Learned estimates of DFT results for real and hypothetical materials:

At the ML-r²SCAN level, ScMgAgSb (space group Pmmm) shows an interband ε2 (0.5 eV) of 20.8.
At the ML-r²SCAN level, Sr₂RhPt₃In₄ (space group P4̄m2) shows an interband ε2 (0.5 eV) of 77.